compound  space group  functional  elastic constant C$_{66}$ [GPa]
Mn$_5$Ge$_7$  I4mm, no. 107  ML-r²SCAN  58.5
Y$_3$CoRu$_2$  P4/mmm, no. 123  ML-r²SCAN  39.8
LaSn2B2Mo  Cmcm  ML-r²SCAN  68.9
Ti$_2$Te$_3$  C2/m, no. 12  ML-r²SCAN  34.8
Eu$_5$Dy$_3$Al$_2$Ag$_5$S$_{15}$  Pnma, no. 62  ML-r²SCAN  32.1
La$_4$N$_2$O$_{11}$  P4$_2$/n, no. 86  ML-r2SCAN+U  40.7
AuTa$_5$  Cm, no. 8  ML-r²SCAN  70.0
Pt$_3$InSn  Pmmn, no. 59  ML-r²SCAN  57.2